Rough figures, taken from calculations and perturbed at random.

With exchange and correlation described by approximate r²SCAN+rVV10, the work of separation for hexagonal Si3N4(10-10) with a cubic Ni3Si(110) overlayer (remark: this method failed a lab check: work of separation) is about 2.63 J/m^2.
Evaluating the association energy for (Nb_{Zr}–Si_{Zr})′′ from Nb_{Zr}′ + Si_{Zr}′ (positive = bound) for the Nb-Si pair (NbZr–SiZr) in monoclinic O2Zr (remark: some electrons of Nb_Zr–Si_Zr(-2) may be the host's own) with approximate PBE0 gives 0.3 eV.
What does approximate r2SCAN give for the minimum energy found with respect to the nearest pair for charge 0 and defect–defect distance 3.73 Å of Mg on Ga's site next to O on N's site in wurtzite GaN (P63mc)? 0.68 eV.
Using approximate HSE06, we find that the energy to move the dopant from the silicon interior to the Si0.75Ge0.25 interior for the Si0.75Ge0.25/Si(001) interface containing Cl interstitials (1.69×10¹⁴ per cm²) (remark: the alloy is an ordered stand-in) is 0.00 eV.
Within approximate r²SCAN with HSE06 band edges, the p-type SBH for a VIr3/CdZnTe2(110) Schottky contact (remark: this method failed its lab check) comes to about 1.23 eV.
Approximate r²SCAN+rVV10 with HSE06 band edges predicts the Ec(top layer) - Ec(bottom layer) for monolayer MoSSe stacked on monolayer antimonene to be about -0.1 eV.
If approximate r2SCAN is used for a (11-21) grain boundary in Ru with C in hole 1, the resulting segregation energy per point defect is about -0.59 eV.
In the approximate r2SCAN description of N in hcp Co at 700 K, the free energy of grain boundary segregation is about -0.36 eV.
This section concerns the Cl-Mg pair (ClO–MgAl) in α-Al2O3, whose metastable (1+/0) CTL below the CBM in approximate HSE06 is 7.54 eV.
The minimum energy found with respect to the nearest pair for charge +1 and defect–defect distance 4.61 Å that approximate r2SCAN assigns to N on O's site next to a vacancy of O in monoclinic HfO2 (P21/c) is about 0.41 eV.
